According to ML-DFT (r2SCAN), orthorhombic AgNd₂HO₃ (#20) has an elastic modulus c33 of 195 GPa.